Surrogate-model predictions

Within ML-r2SCAN+rVV10, the NbIr3 (111) (Pm-3m)/La2Pd2O5 (110) (P4_2/m) interface (remark: this method failed a lab check: work of separation) is found to have an interface separation energy of 2.07 J/m2.
the Mo (100) (Im-3m)/Rb2PtS2 (011) (Immm) interface was studied in ML-r2SCAN+rVV10 (remark: this method failed a lab check: work of separation), where its interface separation energy equals 1.2 J/m2.